Estimates, from a fitted model

# ML-estimated lattice thermal conductivity [W/mK]; ML-estimated Young modulus [GPa]; ML-estimated average volume per atom [Å³ per atom]; ML-estimated heat conductivity [W/(m K)]
cubic FeBi₀.₀₂Sb₁.₉₈S (space group Im3̄, no. 204) | 2.84 119 20.5 3.0
CaScTe₃ | 1.55 52 30.1 1.2
Nb₇W₃ | 30.3 159 17.27 66
RhSi3 | 10.1 149 14.54 17
Mn₃Y₂Cu₉P₇ | 2.45 147 14.27 2.3
SiTe3As | 0.97 38.9 29.5 1.0
Cs₃InAs₂ | 0.493 18.3 41.0 0.63
Ag₂GeTe₄Zn | 0.85 44.7 29.6 1.0
Be₃As₂ | 15.5 130 14.31 16
CuAs₂Ba | 2.27 76 24.1 4.4
CeCo4P12 | 12.9 272 14.19 13
LaMn₀.₅₅₈Cd₀.₃₇₂Sb₂ | 1.63 74 27.5 10
Ba₃Si₅N₄O₃ | 6.7 139 15.64 4.2
GaAs₀.₉Sb₀.₁ | 18.8 107 23.2 14
cubic Eu₀.₁₄₁Sr₀.₇₉₉Fe₄Sb₁₂.₀₈ (space group Im3̄, no. 204) | 1.58 120 22.8 1.8
TaNiSb₆ | 1.95 116 23.3 13